{"compound": "bcc Li(110)/rock-salt LiF(100)", "method": "ML-r²SCAN+rVV10", "remark": "this method failed a lab check", "work of separation W_sep [J/m²]": 0.20}
{"compound": "a-Zr₅₃B₂₅N₂₂ (at.%)", "method": "ML-r²SCAN", "remark": "a learned potential made the glass", "ΔE_f [eV per atom]": -0.89}